Estimated by a model fitted to DFT

Calculations on interstitial Mo carrying total charge +1 in GaP (zinc-blende) with ML-HSE06 yield a diffusion barrier of 1.21 eV.